Surrogate-model predictions

ML-predicted r2SCAN+rVV10 run on P63/mmc Hf(0001) on F-43m AlSb(111)A (remark: this method failed a lab check: work of separation) finished: work of separation = 2.52 J/m²
ML-predicted r2SCAN+rVV10 run on Sn(110)/Y5Si3(10-10) interface finished: work of separation = 2.33 J/m²
ML-predicted r2SCAN+rVV10 run on Pm-3m TlBr(110) on Fdd2 Sr3As4(010) finished: work of separation = 0.79 J/m²
ML-predicted r2SCAN+rVV10 run on V3B4(001)/ZnCl2(010) interface (remark: this method failed a lab check: work of separation) finished: work of separation = 1.71 J/m²
ML-predicted r2SCAN+rVV10 run on FePt(100)/Zn2V2O7(110) interface (remark: this method failed a lab check: work of separation) finished: work of separation = 1.94 J/m²
ML-predicted r2SCAN+rVV10 run on FeRh(100)/NbP(001) interface finished: work of separation = 4.48 J/m²
ML-predicted r2SCAN+rVV10 run on R-3 ZnTiO3(10-14) on P42/nmc ZrO2(100) finished: work of separation = 1.73 J/m²
ML-predicted r2SCAN+rVV10 run on P63/mmc C(0001) on I4/mmm BaO2(110) (remark: this method failed a lab check: work of separation) finished: work of separation = 0.44 J/m²
ML-predicted r2SCAN+rVV10 run on Ni3Si(100)/AlP(100) interface (remark: this method failed a lab check: work of separation) finished: work of separation = 3.8 J/m²
ML-predicted r2SCAN+rVV10 run on Nb5Si3(110)/Nb3Te(110) interface finished: work of separation = 4.61 J/m²
ML-predicted r2SCAN+rVV10 run on Cmcm Nb2B3(010) on Pm-3m CuAu3(100) finished: work of separation = 3.63 J/m²
ML-predicted r2SCAN+rVV10 run on TbZn(100)/cubic C(110) interface (remark: this method failed a lab check: work of separation) finished: work of separation = 4.75 J/m²